The (211) surface of Ra2ZrTiO6 (Fm-3m) was studied in ML-DFT-r2SCAN, where its ionization potential equals 5.73 eV.
Within ML-r²SCAN+U, CaVO$_3$ (No. 2) is found to have a hole mass of 8.2 m_e.